H10C16N [P31] by ML-HSE06 -> predicted band gap 0.8 eV
LiSr₃OsO₆ [C2, #5] by ML-HSE06 -> predicted band gap 2.8 eV